## YRh₅ on Si (111)
ML-r²SCAN results
interface energy: -3.35 J/m²

## LaPt5 on InGaAs2(001)
ML-r²SCAN results
interface energy: 0.36 J/m²

## Ru on InGaP₂ (110)
ML-r²SCAN results
interface energy: 0.81 J/m²

## Fe₃Si on In₂AsP (110)
ML-r²SCAN results
interface energy: 1.93 J/m²

## CaMg₂ on Ge (110)
ML-r²SCAN results
interface energy: -0.64 J/m²

## CaPb₃ on 6H-SiC (0001)
ML-r²SCAN results
interface energy: 1.51 J/m²

## Pt₂Ga₃ on InP (110)
ML-r²SCAN results
interface energy: 0.73 J/m²

## LaTe on CdS (101̄0)
ML-r²SCAN results
interface energy: -1.03 J/m²

## YGa₂ on Ga₂AsP (110)
ML-r²SCAN results
interface energy: 0.42 J/m²

## PtTe2 on InGaP2(001)
ML-r²SCAN results
interface energy: 0.53 J/m²

## Pd₃B on BP (110)
ML-r²SCAN results
interface energy: 1.34 J/m²

## MgCu₂ on β-Ga₂O₃ (001)
ML-r²SCAN results
interface energy: -1.50 J/m²

## RhSn₂ on diamond (111)
ML-r²SCAN results
interface energy: 3.82 J/m²

## TaAl3 on CdTe(001)
ML-r²SCAN results
interface energy: 1.22 J/m²

## YSb on AlN (0001̄)
ML-r²SCAN results
interface energy: 1.71 J/m²

## Ti on GaP (110)
ML-r²SCAN results
interface energy: -1.65 J/m²

## Hf₄CuSi₄ on AlGaAs₂ (001)
ML-r²SCAN results
interface energy: 0.63 J/m²

## Ta₂Si on AlGaAs₂ (001)
ML-r²SCAN results
interface energy: 1.35 J/m²

## V₃Sb on diamond (001)
ML-r²SCAN results
interface energy: 3.72 J/m²

## MgIr₂ on Ge (110)
ML-r²SCAN results
interface energy: 0.34 J/m²

## NbAl₃ on Si (001)
ML-r²SCAN results
interface energy: 1.30 J/m²

## AuSb₂ on AlN (0001̄)
ML-r²SCAN results
interface energy: 1.97 J/m²

## Hf₂Ga₃ on GaN (101̄0)
ML-r²SCAN results
interface energy: 0.85 J/m²

## Rh₂Si on 3C-SiC (001)
ML-r²SCAN results
interface energy: 1.39 J/m²

## Ti₂Cu₃ on GaP (001)
ML-r²SCAN results
interface energy: -0.54 J/m²

## Hf on In₂AsP (001)
ML-r²SCAN results
interface energy: -1.05 J/m²

## TiGe2 on GaN(10-10)
ML-r²SCAN results
interface energy: 0.96 J/m²

## TiN on Si (110), with C segregated at the interface
ML-r²SCAN results
interface energy: 1.83 J/m²

## TaS₂ on c-BN (110)
ML-r²SCAN results
interface energy: 2.74 J/m²

## Cu₃Se₂ on AlP (110)
ML-r²SCAN results
interface energy: 0.57 J/m²

## Fe₃Si on AlGaAs₂ (001)
ML-r²SCAN results
interface energy: 2.14 J/m²

## HfPt3 on AlGaN2(10-10)
ML-r²SCAN results
interface energy: 1.77 J/m²